Machine-learning estimates for possibly hypothetical materials (not simulated directly).

## Sr3Cd2Cu2As4 (P-3m1, no. 164), copper antisite on the cadmium site
ML-DD-RSH-CAM results
remark: further charges may be stable
trap level Et − Ev (0/-1): 0.00 eV

## amorphous Fe56Al32Zr12 alloy
ML-DFT (r2SCAN) results
remark: a learned potential made the glass; the modulus is about 15% above a fully relaxed glass's
E-modulus: 125 GPa